Machine-learning estimates for possibly hypothetical materials (not calculations)

InO(OH) (space group P213, #198)
functional: ML-r2SCAN
CBM effective mass: 0.266 m₀